nickel(001) on a tellurium dioxide (100) substrate; ML-r2SCAN+rVV10 (remark: this method failed a lab check); work of separation W$_{sep}$ 1.48 J m-2
silver(001) on an aluminum nitride (10$\bar{1}$0) substrate; ML-r2SCAN+rVV10 (remark: this method failed a lab check); work of separation W$_{sep}$ 1.50 J m-2
copper(001) on a ceria(110) substrate; ML-r2SCAN+rVV10 (remark: this method failed a lab check); work of separation W$_{sep}$ 1.40 J m-2
Pd(111) on Sr-ended SrSnO3(010) (orthorhombic perovskite structure); ML-r2SCAN+rVV10 (remark: this method failed a lab check); work of separation W$_{sep}$ 1.05 J m-2
magnesium(0001) on an ε-TaN-structured tantalum nitride (11$\bar{2}$0) substrate; ML-r2SCAN+rVV10 (remark: this method failed a lab check); work of separation W$_{sep}$ 1.68 J m-2
aluminum(111) on a magnesium orthosilicate (100) substrate; ML-r2SCAN+rVV10 (remark: this method failed a lab check); work of separation W$_{sep}$ 0.86 J m-2
iron(110) on a Ti-terminated Ti$_{2}$GaC(0001) substrate; ML-r2SCAN+rVV10 (remark: this method failed a lab check); work of separation W$_{sep}$ 4.90 J m-2
titanium(0001) on a niobium pentoxide (100) substrate; ML-r2SCAN+rVV10 (remark: this method failed a lab check); work of separation W$_{sep}$ 4.66 J m-2
Na(110) on Sb2O3(100) (valentinite structure); ML-r2SCAN+rVV10 (remark: this method failed a lab check); work of separation W$_{sep}$ 0.21 J m-2
copper(111) on a C49-structured titanium disilicide (111) substrate; ML-r2SCAN+rVV10 (remark: this method failed a lab check); work of separation W$_{sep}$ 2.76 J m-2
ruthenium aluminide (110) on a quartz-structured silica(0001) substrate; ML-r2SCAN+rVV10 (remark: this method failed a lab check); work of separation W$_{sep}$ 0.31 J m-2
Ru(0001) on MoO2(−101) (tugarinovite structure); ML-r2SCAN+rVV10 (remark: this method failed a lab check); work of separation W$_{sep}$ 2.25 J m-2
titanium(0001) on an yttrium tantalate ($\bar{1}$11) substrate; ML-r2SCAN+rVV10 (remark: this method failed a lab check); work of separation W$_{sep}$ 2.47 J m-2
CuPd(110) on WO2(100) (tugarinovite structure); ML-r2SCAN+rVV10 (remark: this method failed a lab check); work of separation W$_{sep}$ 1.84 J m-2
tungsten(110) on a C54-structured titanium disilicide (001) substrate; ML-r2SCAN+rVV10 (remark: this method failed a lab check); work of separation W$_{sep}$ 4.81 J m-2
nickel monoaluminide (110) on a Ti-terminated lead titanate (100) substrate; ML-r2SCAN+rVV10 (remark: this method failed a lab check); work of separation W$_{sep}$ 1.27 J m-2